Estimates, from a fitted model

# ML-estimated melting point T_m [K]; ML-estimated formation energy [eV per atom]; ML-estimated bulk modulus B [GPa]; ML-estimated highest optical phonon frequency [THz]; ML-estimated shear modulus G [GPa]
DyAu₆O₄ = 1294 -0.80 90 16.7 18.0
BaLi₂F₄ = 1040 -3.6 56 13.6 29.7
Rb₃TbGe₂Br₄Cl₆ = 758 -1.7 15.8 8.55 7.9
DyV₂ = 1480 0.04 83 8.14 22.6
Re₇Ce₃ = 2105 -0.17 174 7.58 41.8
Na2Ge2O3 = 945 -1.6 35.8 21.9 24.0
CuAl₁.₇₃Ni₀.₂₇Se₄ = 1223 -0.77 51 11.4 22.2
GdSeI = 1545 -1.9 25.9 6.14 14.0